Estimated by a model fitted to DFT

Task: estimate the ML-estimated r²SCAN+rVV10 result for an YTaO₄(001) (P2/c)/Sr₃BiN(100) (Pm-3m) stack.
Answer: work of separation 1.42 J/m²

Task: estimate the ML-estimated r²SCAN+rVV10 result for a Sb(0001) (R-3m)/Na₂O(111) (Fm-3m) stack (remark: this method failed a lab check: work of separation).
Answer: work of separation 0.34 J/m²

Q: What does ML-estimated r²SCAN+rVV10 give for a Nb₃B₄(101) (Immm)/Mo₃B₂(100) (P4/mbm) stack?
A: The work of separation is 4.84 J/m².

Task: estimate the ML-estimated r²SCAN+rVV10 result for Fm-3m SrSe(100) on I4/mmm K2UO4(001).
Answer: work of separation 0.71 J/m²

Q: What does ML-estimated r²SCAN+rVV10 give for Y(0001) on top of ThO₂(110) (remark: this method failed a lab check: a work of adhesion's change between two substrates)?
A: The work of separation is 1.61 J/m².

Task: estimate the ML-estimated r²SCAN+rVV10 result for P41212 Ti5Si4(001) on Pn-3m Ag2O(100) (remark: this method failed a lab check: work of separation).
Answer: work of separation 4.94 J/m²

Task: estimate the ML-estimated r²SCAN+rVV10 result for a Sn(100) (I4₁/amd)/CdSnP₂(110) (I-42d) stack (remark: this method failed a lab check: work of separation).
Answer: work of separation 0.88 J/m²

Q: What does ML-estimated r²SCAN+rVV10 give for a PdAs₂(111) (Pa-3)/La₂O₂Te(102) (I4/mmm) stack (remark: this method failed a lab check: work of separation)?
A: The work of separation is 0.94 J/m².

Q: What does ML-estimated r²SCAN+rVV10 give for a CdZnTe₂(100) (P-4m2) [zincblende (110)]/KBr(110) (Fm-3m) stack?
A: The work of separation is 0.48 J/m².

Task: estimate the ML-estimated r²SCAN+rVV10 result for a Co₂MnSi(111) (Fm-3m)/NbSe₂(0001) (P6₃/mmc) stack.
Answer: work of separation 2.03 J/m²

Q: What does ML-estimated r²SCAN+rVV10 give for a LuS(100) (Fm-3m)/MgB₄(001) (Pnma) stack (remark: this method failed a lab check: work of separation)?
A: The work of separation is 1.64 J/m².

Q: What does ML-estimated r²SCAN+rVV10 give for a RbLuO₂(0001) (R-3m)/BaSiO₃(001) (P2₁2₁2₁) stack?
A: The work of separation is 0.36 J/m².

Q: What does ML-estimated r²SCAN+rVV10 give for a TaSi₂(0001) (P6₄22)/TiSe₂(0001) (P-3m1) stack?
A: The work of separation is 1.03 J/m².

Q: What does ML-estimated r²SCAN+rVV10 give for a CaWO₄(112) (I4₁/a)/Y₃TaO₇(110) (C222₁) stack?
A: The work of separation is 2.13 J/m².

Q: What does ML-estimated r²SCAN+rVV10 give for Pm-3m NbIr3(110) on R-3 CaSnO3(0001) (remark: this method failed a lab check: work of separation)?
A: The work of separation is 1.28 J/m².

Task: estimate the ML-estimated r²SCAN+rVV10 result for Zr(0001) on top of Nb₂C(0001) (remark: this method has passed no lab check, and failed one on pairs that react).
Answer: work of separation 4.47 J/m²

Q: What does ML-estimated r²SCAN+rVV10 give for a WC(10-11) (P-6m2)/TiIr₃(100) (Pm-3m) stack?
A: The work of separation is 5.48 J/m².

Q: What does ML-estimated r²SCAN+rVV10 give for a BaNbO₃(100) (Pm-3m)/NiMnSb(100) (F-43m) stack?
A: The work of separation is 2.67 J/m².

Task: estimate the ML-estimated r²SCAN+rVV10 result for a TmIn₃(111) (Pm-3m)/Ti₃AlN(110) (Pm-3m) stack.
Answer: work of separation 3.08 J/m²

Q: What does ML-estimated r²SCAN+rVV10 give for a Bi(01-15) (R-3m)/SmSI(0001) (R-3m) stack (remark: this method failed a lab check: work of separation)?
A: The work of separation is 0.23 J/m².

Q: What does ML-estimated r²SCAN+rVV10 give for a Tl(10-11) (P6₃/mmc)/Nb₆C₅(11-1) (C2/m) stack?
A: The work of separation is 1.91 J/m².

Q: What does ML-estimated r²SCAN+rVV10 give for Mo(110) on top of HfSi(111) (remark: this method has passed no lab check, and failed one on pairs that react)?
A: The work of separation is 4.31 J/m².

Task: estimate the ML-estimated r²SCAN+rVV10 result for a LiGa(110) (Fd-3m)/VIr₃(110) (Pm-3m) stack.
Answer: work of separation 3.82 J/m²

Task: estimate the ML-estimated r²SCAN+rVV10 result for a GaBO₃(10-11) (R-3c)/SrCaGe(100) (Pnma) stack.
Answer: work of separation 1.61 J/m²